ML estimates for possibly hypothetical materials.

At the ML-r²SCAN shifted to the HSE06 gap level, KMgBe₃F₉ (P6̄c2) shows an α_direct at λ = 589 nm of 0.0 per μm.
According to ML-DFT (r2SCAN), YSc₅AlNi₆Ir (C2/m) has an abs. cross section per particle volume (small sphere in water, 400–700 nm) of 16.0 μm²/μm³.
According to ML-DFT (r2SCAN), PbBO₃ (R3̄) has a cohesion energy of 5.30 eV per atom.
According to ML-DFT (r2SCAN), MgPd3Sb2 (C2/m) has a ρλ figure of merit along the worst transport axis of 28.5 ×10⁻¹⁶ Ω m².
According to ML-DFT (r2SCAN), Cs₃AuGe₄ (Pmmn) has a phonon contribution to the Helmholtz free energy (T = 200 K) of -30.0 meV/atom.
According to ML-r²SCAN+rVV10 shifted to the HSE06 gap, Li₆Ca₃ScFe₂Te₉ (R3m) has a predicted absorption onset energy minus bandgap of 0.188 eV.
At the ML-DFT (r2SCAN) level, Zr₅Si₂Se (I4/mcm) shows a spectral width of the indefinite-permittivity range of 0.000 eV.
According to ML-DFT (r2SCAN), V₃Cr₂Rh (P4/mmm) has an imaginary part of the relative permittivity at 633 nm of 30.0.
According to ML-DFT (r2SCAN), Sc₆Ru₇Ga₁₆ (Fm3̄m) has a Js of 0.030 T.
According to ML-DFT (r2SCAN), Zn₅Si₂As₄Ir (P321) has a minimum plasma frequency of 1.40 eV.
At the ML-DFT (r2SCAN) level, HgY₂ (I4/mmm) shows a formation energy with SOC of -0.42 eV per atom.
According to ML-DFT (r2SCAN), NdFeAl (P6̄2m) has a vl of 4.46 km/s.
According to ML-r²SCAN+U, Ni2CaCuTi2F14 (C2/c) (at 300 K) has a median group velocity of heat-carrying phonons of 2.57 km/s.
According to ML-hybrid DFT (HSE06), BiLaO₃ (R3m) has a predicted Eg (with SOC) of 3.99 eV.
According to ML-r²SCAN+U shifted to the HSE06 gap, Na₂SrCoSi₄ (I4̄2m) has a direct-transition absorption onset at α = 1 × 10⁴ cm⁻¹ of 1.11 eV.
According to ML-DFT (r2SCAN), Co₇Pt (Fmm2) has a D(EF) of 0.77 per eV per atom.
At the ML-DFT (r2SCAN) level, Zr3V2Si3 (Cmcm) shows a phonon contribution to the Helmholtz free energy (T = 298 K) of 12 meV/atom.
At the ML-r²SCAN+rVV10 level, a (0 1 0)-oriented Tl₂NaTaS₄ surface (Fddd) shows a predicted Eg,surf of 2.53 eV.
According to ML-DFT (r2SCAN), NdIrCr₃B (P6/mmm) has a D(EF) of 0.530 per eV per atom.
According to ML-DFT (r2SCAN), TaPt2Sb2 (C2/m) has a T_Debye of 224 K.
At the ML-DFT (r2SCAN) level, BaZnS₂ (R3̄m) shows a predicted aV (lowest direct gap) of 1.30 eV.
At the ML-r²SCAN + spin-orbit coupling level, La₂SnS₄ (Pbam) shows a coefficient α of the SOC-induced valence-band spin splitting of 0.0000 eV Å.
At the ML-r²SCAN+rVV10 level, P4/mmm MnPt (001) grown on Pm3̄m PdCu₃ (110) shows a contact potential difference of 0.15 eV.
According to ML-DFT (r2SCAN), Ga₃Ge₂ (Cmmm) has a bulk modulus under hydrostatic loading of 59 GPa.